* Ni1 Te1(11-20) slab (space group No. 160): ML-r2SCAN adsorption energy of CO by r2SCAN -1.06 eV
* Be1 P2 Zn2(1 0 0) slab (space group No. 141): an ML model of the study of adsorption in HSE06+D4 (starting from r²SCAN's structures) adsorption energy of S by HSE06+D4 -0.70 eV
* Hf1 In1 Mg1 Rh1(1 0 2) slab (space group No. 99): an ML model of the study of adsorption in HSE06+D4 (starting from r²SCAN's structures) adsorption energy of N by HSE06+D4 -1.78 eV
* Sc5P2S4 (space group C2/m), (100) surface: ML-RPBE adsorption energy of O by RPBE -0.27 eV
* Ba2 Ir3 O8(0 1 0) slab (space group No. 12): ML-r2SCAN adsorption energy of H by r2SCAN -0.93 eV
* Hf1 N2 Ni1(1 1 2) slab (space group No. 129): ML-RPBE adsorption energy of N by RPBE 0.94 eV
* YMo2N3 (space group P4/mmm), (001) surface: ML-r2SCAN adsorption energy of NH3 by r2SCAN -0.94 eV
* Ir1 N1 Ti3(1 3 0) slab (space group No. 63): ML-r2SCAN adsorption energy of H by r2SCAN -1.16 eV